According to ML-r2SCAN+rVV10, a-Si<sub>0.681</sub>B<sub>0.149</sub>N<sub>0.17</sub>:H (53 at.% H, 1.886 g/cm3) (remark: a learned potential made the glass) has an energy of formation from the elements of -0.04 eV/atom. At the ML-r2SCAN+rVV10 level, a-Ti–P–O–H (22 at.% Ti, 10 at.% P, 17 at.% O and 51 at.% H, 1.978 g/cm3) (remark: a learned potential made the glass) shows an energy of formation from the elements of -1.08 eV/atom. At the ML-r2SCAN+rVV10 level, amorphous Ge44Sb16Sn40 (remark: a learned potential made the glass) shows an energy of formation from the elements of 0.18 eV/atom. According to ML-r2SCAN+rVV10, a-Zr–Te (32 at.% Zr and 68 at.% Te) (remark: a learned potential made the glass) has an energy of formation from the elements of -0.60 eV/atom. At the ML-r2SCAN+rVV10 level, a-NbInAlO<sub>x</sub> (Nb:In:Al = 74:21:5) (remark: a learned potential made the glass) shows an energy of formation from the elements of -2.71 eV/atom. According to ML-r2SCAN+rVV10, a-ZnAlSnO<sub>x</sub> (Zn:Al:Sn = 68:26:6) (remark: a learned potential made the glass) has an energy of formation from the elements of -2.05 eV/atom. According to ML-r2SCAN+rVV10, a-Si–Te–Se (61 at.% Si, 8 at.% Te and 31 at.% Se) (remark: a learned potential made the glass) has an energy of formation from the elements of -0.08 eV/atom. At the ML-r2SCAN+rVV10 level, a-InGeO<sub>x</sub> (In:Ge = 68:32) (remark: a learned potential made the glass) shows an energy of formation from the elements of -1.78 eV/atom. According to ML-r2SCAN+rVV10, a-SiN (atomic ratio Si:N = 42:58, 2.725 g/cm3) (remark: a learned potential made the glass) has an energy of formation from the elements of -1.00 eV/atom. According to ML-r2SCAN+rVV10, hafnium silicon barium oxide glass (Hf₀.₅₇Si₀.₃₅Ba₀.₀₈O₁.₉₂) (remark: a learned potential made the glass) has an energy of formation from the elements of -3.42 eV/atom. At the ML-r2SCAN+rVV10 level, amorphous Si59C29H12 at 2.123 g/cm³ (remark: a learned potential made the glass) shows an energy of formation from the elements of 0.27 eV/atom. At the ML-DFT (r2SCAN) level, Al–Ta–Si metallic glass (50 at.% Al, 35 at.% Ta and 15 at.% Si) (remark: a learned potential made the glass) shows an energy of formation from the elements of -0.14 eV/atom.